Properties predicted by machine learning for materials that may not exist (not calculations)

1. Cd5Co (P4/mmm), (111) face: ML-DFT (r2SCAN) work function 4.03 eV
2. Nb5NiGe3 (P6_3/mcm), (0001) face: ML-DFT (r2SCAN) work function 3.73 eV
3. Ni3PtGa (Cmcm), (001) face: ML-DFT (r2SCAN) work function 4.82 eV
4. MoMn (P2_1/m), (014) face: ML-DFT (r2SCAN) work function 4.25 eV
5. Zr3CuO (Cmcm), (021) face: ML-DFT (r2SCAN) work function 3.51 eV
6. Ti7N (P63/mmc), (21-30) surface: ML-DFT (r2SCAN) work function 3.51 eV
7. TaBe (Cmcm), (100) surface: ML-DFT (PBEsol) work function 4.08 eV
8. CuW3Y2 (Imma), (001) surface: ML-DFT (r2SCAN) work function 2.87 eV
9. Y5AgSn3 (P6_3/mcm), (11-22) face: ML-DFT (r2SCAN) work function 3.51 eV
10. TiGe (P2_13), (110) face: ML-DFT (r2SCAN) work function 4.62 eV
11. Zr3N (P6_322), (20-21) face: ML-DFT (r2SCAN) work function 3.14 eV
12. NiZnGa (Pmmm), (111) face: ML-DFT (PBEsol) work function 4.54 eV